Within ML-DFT (r2SCAN), Ni5AuTe8 [F-43m, cubic] is found to have a bulk modulus K of 77 GPa.